Estimates, from a fitted model

# ML-estimated index n; ML-estimated bulk modulus [GPa]; ML-estimated rigidity modulus [GPa]; ML-estimated volume per atom [Å³]
Li6MgS4O16, 1.51 46 26.8 11.5
Li2Cu(CS3)2, 2.09 20 9.0 19.9
ScTl2Cd2Sb3, 4.42 39 17.6 28
Rb2MoSe4, 2.35 14 6.3 34
RuS1.7Se0.2, 3.80 180 120 15.0
HfZnSi3O9, 1.67 160 63 12.7
Nd6O17Ta2TbYb, 2.08 150 75 14.1
ordered K0.5Na0.5HgF3, 1.52 51 16.4 16.0
TeBr4 (#13), 2.42 10 5.6 35
Ca1.03Mn0.84Zn0.115Sc0.015P0.2C1.8O6, 1.69 100 39.4 11.3
MnH4NCl3, 1.66 19 10.2 14.9
K3ErGe3H2O10, 1.62 51 24.7 14.7
Ca0.2975Cd0.0525Sr0.33Ba0.32F2, 1.46 64 31.2 15.9
Ba3Al3CdSiAs7, 3.20 51 29.4 26
Ni2ZnSi2O7, 1.80 150 72 10.3
LiGaCl4, 1.61 14 7.1 25
Ce0.9Nd0.1O1.9, 2.36 190 80 13.6
Bi(TeO4)F, 2.04 69 42.0 13.6
ordered Te1.5S5.5C, 2.71 15 8.5 24
K4Cu4Br10O, 1.92 16 7.1 28
Li3Sb3SnF20, 1.43 17 17.5 13.2
Mn2Mo3H8N2O12, 1.83 44 19.8 11.4
TaAsO5, 1.86 67 46.8 14.6
PbIn6Se10, 2.96 34 15.4 27